A fitted model's guesses for real and hypothetical materials

ML-r2SCAN+rVV10 run on TiTe2(0001) [P-3m1]/B6P(10-11) [R-3m] stack (remark: this method failed a lab check) finished: ideal work of separation (W_sep) = 0.82 J/m^2
ML-r2SCAN+rVV10 run on Cd(0001) [P6_3/mmc]/Sc2S3(001) [Fddd] stack (remark: this method failed a lab check) finished: ideal work of separation (W_sep) = 0.58 J/m^2
ML-r2SCAN+rVV10 run on Rh2P(110) [Fm-3m]/YAlO3(001) [Pnma] stack (remark: this method failed a lab check) finished: ideal work of separation (W_sep) = 1.58 J/m^2
ML-r2SCAN+rVV10 run on I4/mmm WSi2(110) on Fm-3m NaF(100) (remark: this method failed a lab check) finished: ideal work of separation (W_sep) = 0.44 J/m^2
ML-r2SCAN+rVV10 run on SnS(100) [Pnma]/BaSiN2(010) [Cmce] stack (remark: this method failed a lab check) finished: ideal work of separation (W_sep) = 0.46 J/m^2
ML-r2SCAN+rVV10 run on Fm-3m NaF(100) on Im-3m Nb(110) (remark: this method failed a lab check) finished: ideal work of separation (W_sep) = 0.63 J/m^2
ML-r2SCAN+rVV10 run on Ti3SiC2(10-12) [P6_3/mmc]/CsPbCl3(100) [Pm-3m] stack (remark: this method failed a lab check) finished: ideal work of separation (W_sep) = 1.24 J/m^2
ML-r2SCAN+rVV10 run on R-3m CsICl2(10-11) on Fm-3m Mg2Sn(110) (remark: this method failed a lab check) finished: ideal work of separation (W_sep) = 1.24 J/m^2
ML-r2SCAN+rVV10 run on NiTe2(0001) [P-3m1]/CdTe(110) [F-43m] stack (remark: this method failed a lab check) finished: ideal work of separation (W_sep) = 0.26 J/m^2
ML-r2SCAN+rVV10 run on Fm-3m Li2Se(110) on R-3m RbTbS2(10-11) (remark: this method failed a lab check) finished: ideal work of separation (W_sep) = 0.48 J/m^2
ML-r2SCAN+rVV10 run on Sc5Ge3(0001) [P6_3/mcm]/NdOBr(001) [P4/nmm] stack (remark: this method failed a lab check) finished: ideal work of separation (W_sep) = 0.60 J/m^2
ML-r2SCAN+rVV10 run on Fd-3m TiW(100) [bcc (100)] on Fm-3m KI(100) (remark: this method failed a lab check) finished: ideal work of separation (W_sep) = 0.54 J/m^2
ML-r2SCAN+rVV10 run on AgCoO2(0001) [P6_3/mmc]/CaMoO4(001) [I4_1/a] stack (remark: this method failed a lab check) finished: ideal work of separation (W_sep) = 0.85 J/m^2
ML-r2SCAN+rVV10 run on YP(100) [Fm-3m]/Si(110) [Fd-3m] stack (remark: this method failed a lab check) finished: ideal work of separation (W_sep) = 1.30 J/m^2
ML-r2SCAN+rVV10 run on RbI(100) [Fm-3m]/Si(111) [Fd-3m] stack (remark: this method failed a lab check) finished: ideal work of separation (W_sep) = 0.57 J/m^2
ML-r2SCAN+rVV10 run on MoP(10-10) [P-6m2]/SnO2(100) [P4_2/mnm] stack (remark: this method failed a lab check) finished: ideal work of separation (W_sep) = 1.25 J/m^2
ML-r2SCAN+rVV10 run on PbZrO3(100) [Pbam]/MoSe2(0001) [P6_3/mmc] stack (remark: this method failed a lab check) finished: ideal work of separation (W_sep) = 0.28 J/m^2
ML-r2SCAN+rVV10 run on AlInAs2(100) [P-4m2] [zincblende (110)]/Bi2O2Te(103) [I4/mmm] stack (remark: this method failed a lab check) finished: ideal work of separation (W_sep) = 1.09 J/m^2
ML-r2SCAN+rVV10 run on I4/mcm Nb5Si3(110) on P-3m1 SrMg2Bi2(0001) (remark: this method failed a lab check) finished: ideal work of separation (W_sep) = 1.93 J/m^2
ML-r2SCAN+rVV10 run on ThP(100) [Fm-3m]/AgGaSe2(101) [I-42d] stack (remark: this method failed a lab check) finished: ideal work of separation (W_sep) = 1.14 J/m^2
ML-r2SCAN+rVV10 run on WN(0001) [P-6m2]/Na3OCl(100) [Pm-3m] stack (remark: this method failed a lab check) finished: ideal work of separation (W_sep) = 2.30 J/m^2
ML-r2SCAN+rVV10 run on Ru(10-10) [P6_3/mmc]/ScNi2(110) [Fd-3m] stack (remark: this method failed a lab check) finished: ideal work of separation (W_sep) = 4.91 J/m^2
ML-r2SCAN+rVV10 run on Mg3Sb2(0001) [P-3m1]/CaF2(111) [Fm-3m] stack (remark: this method failed a lab check) finished: ideal work of separation (W_sep) = 0.60 J/m^2
ML-r2SCAN+rVV10 run on MgAg(110) [Pm-3m]/SrMnO3(100) [Pm-3m] stack (remark: this method failed a lab check) finished: ideal work of separation (W_sep) = 3.22 J/m^2
ML-r2SCAN+rVV10 run on HfO2(10-1) [P2_1/c]/ZnSiO3(100) [C2/c] stack, coincidence cell 3 (remark: this method failed a lab check) finished: ideal work of separation (W_sep) = 1.94 J/m^2
ML-r2SCAN+rVV10 run on C2/c Nb2O5(100) on F-43m GaSb(111)A (remark: this method failed a lab check) finished: ideal work of separation (W_sep) = 0.67 J/m^2
ML-r2SCAN+rVV10 run on Ir(100) [Fm-3m]/HfZrO4(001) [P-1] [baddeleyite (001)] stack (remark: this method failed a lab check) finished: ideal work of separation (W_sep) = 2.09 J/m^2
ML-r2SCAN+rVV10 run on MgAl2Se4(0001) [R-3m]/SnO(001) [P4/nmm] stack (remark: this method failed a lab check) finished: ideal work of separation (W_sep) = 0.19 J/m^2
ML-r2SCAN+rVV10 run on Li2S(111) [Fm-3m]/SiC(110) [F-43m] stack (remark: this method failed a lab check) finished: ideal work of separation (W_sep) = 0.76 J/m^2
ML-r2SCAN+rVV10 run on Fd-3m HfMo2(100) on P4/nmm SnO(001) (remark: this method failed a lab check) finished: ideal work of separation (W_sep) = 1.92 J/m^2
ML-r2SCAN+rVV10 run on Fm-3m CaSe(100) on I41/amd ScPO4(110) (remark: this method failed a lab check) finished: ideal work of separation (W_sep) = 0.43 J/m^2
ML-r2SCAN+rVV10 run on ZrO2(110) [Fm-3m]/InGaO3(0001) [P6_3/mmc] stack (remark: this method failed a lab check) finished: ideal work of separation (W_sep) = 1.83 J/m^2